Surrogate-model predictions

Formula; Theory; Remark; Work of separation [J/m²]
Ru₂B₃(101̄2)/Ni₃S₂(101̄1) interface; surrogate r2SCAN+rVV10; -; 2.6
Ce(001) on top of orthorhombic perovskite-structured CaSnO₃(001); surrogate r2SCAN+rVV10; this method failed a lab check: a work of adhesion's change between two substrates; 3.62
Zr₅Si₃(0001)/GaAs(111)A interface; surrogate r2SCAN+rVV10; this method failed a lab check: work of separation; 2.83
Ni₃C(101̄4)/SrSe(100) interface; surrogate r2SCAN+rVV10; this method failed a lab check: work of separation; 1.56
Ba₂ZnSb₂(010)/Zr₃GeO₈(001) interface; surrogate r2SCAN+rVV10; -; 0.75
RuO₂(100)/monoclinic MoTe₂(001) interface; surrogate r2SCAN+rVV10; -; 0.39
LaNi₂(100)/ZnO(101̄0) interface; surrogate r2SCAN+rVV10; this method failed a lab check: work of separation; 2.23
Fm-3m Au(111) on P42/n Nb3Si(110); surrogate r2SCAN+rVV10; -; 3.92
AuZn(110)/Ag₂BaS₂(101̄1) interface; surrogate r2SCAN+rVV10; this method failed a lab check: work of separation; 0.98
Al(110)/Ni₃Se₂(101̄1) interface; surrogate r2SCAN+rVV10; -; 1.65
NbB₂(0001)/NbPd₃(112) interface; surrogate r2SCAN+rVV10; -; 4.63
CrSb(0001)/K(111) interface; surrogate r2SCAN+rVV10; -; 1.13